ML-r2SCAN+rVV10 with HSE06 band edges gives AlGaN₂(010) (Pmc2₁) [wurtzite (10-10)] contacted by Na(110) (Im-3m) (remark: this method failed a lab check) a Schottky barrier Φn of 1.98 eV.

ML-r2SCAN+rVV10 with HSE06 band edges gives CaCl₂(010) (Pnnm) contacted by NbN(10-10) (P-6m2) (remark: this method failed a lab check) a Schottky barrier Φn of 4.49 eV.

ML-r2SCAN+rVV10 with HSE06 band edges predicts that YPtSb(110) (F-43m) contacted by Au(111) (Fm-3m) (remark: this method failed a lab check) has a Schottky barrier Φn of 0.69 eV.

ML-r2SCAN+rVV10 with HSE06 band edges predicts that BaAl₂O₄(10-10) (P6₃22) contacted by Ru₄Si₃(010) (Pnma) (remark: this method failed a lab check) has a Schottky barrier Φn of 2.17 eV.

ML-r2SCAN+rVV10 with HSE06 band edges gives BaSiF₆(10-10) (R-3m) contacted by ErSb(100) (Fm-3m) (remark: this method failed a lab check; 4f levels left out) a Schottky barrier Φn of 3.14 eV.

ML-r2SCAN+rVV10 with HSE06 band edges gives I4/mmm MoSi2(110) on I41/amd TiO2(112) (remark: this method failed a lab check) a Schottky barrier Φn of 0.29 eV.

ML-r2SCAN+rVV10 with HSE06 band edges predicts that Bi₂O₂Se(101) (I4/mmm) contacted by W(100) (Im-3m), coincidence cell 2 (remark: this method failed a lab check) has a Schottky barrier Φn of -0.66 eV.

ML-r2SCAN+rVV10 with HSE06 band edges gives RbNdO₂(0001) (R-3m) contacted by Hf₂Ge(112) (I4/mcm) (remark: this method failed a lab check; 4f levels left out) a Schottky barrier Φn of 4.16 eV.

ML-r2SCAN+rVV10 with HSE06 band edges predicts that P63/mmc Zn(0001) on F-43m SiC(110) (remark: this method failed a lab check) has a Schottky barrier Φn of 0.60 eV.

ML-r2SCAN+rVV10 with HSE06 band edges gives LaYO₃(110) (Pnma) contacted by TaRu(101) (P4/mmm), coincidence cell 3 (remark: this method failed a lab check) a Schottky barrier Φn of 2.36 eV.

ML-r2SCAN+rVV10 with HSE06 band edges predicts that ThSiO₄(110) (I4₁/amd) contacted by AuSn(0001) (P6₃/mmc) (remark: this method failed a lab check) has a Schottky barrier Φn of 2.42 eV.

ML-r2SCAN+rVV10 with HSE06 band edges gives Bi₂SiO₅(100) (Cmc2₁) contacted by Zr₃O(0001) (R-3c) (remark: this method failed a lab check) a Schottky barrier Φn of 1.25 eV.

ML-r2SCAN+rVV10 with HSE06 band edges predicts that P4/mmm TiAl(101) on Cmc21 HfGeTe4(010) (remark: this method failed a lab check) has a Schottky barrier Φn of 0.29 eV.

ML-r2SCAN+rVV10 with HSE06 band edges gives RbF(100) (Fm-3m) contacted by ThN(100) (Fm-3m), coincidence cell 2 (remark: this method failed a lab check) a Schottky barrier Φn of 0.28 eV.

ML-r2SCAN+rVV10 with HSE06 band edges gives P63/mmc Ti(0001) on P63mc CdS(11-20) (remark: this method failed a lab check) a Schottky barrier Φn of -0.10 eV.

ML-r2SCAN+rVV10 with HSE06 band edges predicts that NaErS₂(10-14) (R-3m) contacted by Ag(111) (Fm-3m) (remark: this method failed a lab check; 4f levels left out) has a Schottky barrier Φn of 0.84 eV.